trigonal LiMnVF6 (P321, No. 150) / ML-PBEsol+U, on the structure from r2SCAN+U / high-frequency dielectric constant: 2.53
monoclinic C8H8F2CoN2S2 (C2/c, No. 15) / ML-r2SCAN+rVV10 and HSE06 / high-frequency dielectric constant: 3.06
monoclinic BaGeO2 (P21/c, No. 14) / ML-r2SCAN meta-GGA / high-frequency dielectric constant: 4.38
cubic V4CoS6O2 (P213, No. 198) / ML-HSE06 hybrid DFT / high-frequency dielectric constant: 11.0
monoclinic Zn(BrO3)(OH) (Cc, No. 9) / ML-HSE06 hybrid DFT / high-frequency dielectric constant: 2.79
tetragonal Pb2TiVO6 (P4mm, No. 99) / ML-r2SCAN+U and HSE06 / high-frequency dielectric constant: 5.32
monoclinic LiCuB2Te4 (Pc, No. 7) / ML-r2SCAN meta-GGA / ε∞ (r2SCAN): 9.0
tetragonal ScO(OH) (I4/m, No. 87) / ML-DFT (PBEsol) / high-frequency dielectric constant: 3.77
BaMg2Si2O7 (C2/c) / ML-r2SCAN meta-GGA / high-frequency dielectric constant: 2.71
monoclinic BaYb6Si7O24 (P21/m, No. 11) / ML-r2SCAN meta-GGA / ε∞ (r2SCAN): 3.24
MgP (Pbca) / ML-r2SCAN meta-GGA / high-frequency dielectric constant: 7.69
monoclinic KGeAsTe3 (P21/m, No. 11) / ML-r2SCAN and r2SCAN+rVV10 / high-frequency dielectric constant: 14.9